Formula & Symmetry & Case & Method & Remark & Result \\
\hline
Cd3P2 & P42/nmc & nitrogen interstitial defect (N_i) & an ML model of the study of a defect (r2SCAN, against HSE06's band edges) & further charges may be stable & formation energy of the defect with the Fermi level at mid-gap, under growth conditions that favour it 2.7 eV \\
CdTe & F-43m & Sb on Te's site & an ML model of the study of a defect (r2SCAN, against HSE06's band edges, with one trapped carrier's self-interaction removed) & further charges may be stable & formation energy of the defect with the Fermi level at mid-gap, under growth conditions that favour it 0.6 eV \\
Ba3GeO4 & P-4 & interstitial oxygen (O_i), in the growth that favours it most & ML-r2SCAN with HSE06 band edges & further charges may be stable & formation energy for E_F in the middle of the band gap 0.2 eV \\
K$_2$CuMn$_2$HS$_4$ & #12 & H-on-Mn antisite, in the growth that favours it most & ML-r2SCAN with HSE06 band edges & further charges may be stable & formation energy for E_F in the middle of the band gap 1.3 eV \\
LiDyO2 & P21/c & dysprosium monovacancy (V_Dy), in the growth that favours it most & ML-r2SCAN with HSE06 band edges & further charges may be stable & formation energy for E_F in the middle of the band gap 1.3 eV \\
Sc2Mo3O12 & Pbcn & interstitial Ga, in the growth that favours it most & ML-r2SCAN with HSE06 band edges & further charges may be stable & formation energy for E_F in the middle of the band gap 0.2 eV \\
YCuSe2 & C2/m & chlorine substituting for selenium (Cl_Se), in the growth that favours it most & ML-r2SCAN with HSE06 band edges & further charges may be stable & formation energy for E_F in the middle of the band gap 1.1 eV \\
AgCuCdGeSe4 & I-4 & nickel substituting for germanium (Ni_Ge), in the growth that favours it most & ML-r2SCAN+rVV10 with HSE06 band edges & further charges may be stable & formation energy for E_F in the middle of the band gap 1.4 eV \\